Estimates, from a fitted model

Yes — the room-temperature ML-estimated mean atomic volume of Cl12Cs8I12PdPt3 is 33 Å³/atom.
Yes — the room-temperature ML-estimated mean atomic volume of CsGeLi3O4 is 12.0 Å³/atom.
Yes — the room-temperature ML-estimated mean atomic volume of B2GeMg2Pd5 is 13.3 Å³/atom.
Yes — the room-temperature ML-estimated mean atomic volume of Ag4CrCs2F17Ru2 is 15.3 Å³/atom.
Yes — the room-temperature ML-estimated mean atomic volume of CoCrZn2 is 13.0 Å³/atom.
Yes — the room-temperature ML-estimated mean atomic volume of YbRhPb is 21 Å³/atom.
Yes — the room-temperature ML-estimated mean atomic volume of AlK2NaP2 is 25 Å³/atom.
Yes — the room-temperature ML-estimated mean atomic volume of CuIn2RbS4 (space group Cmcm) is 27 Å³/atom.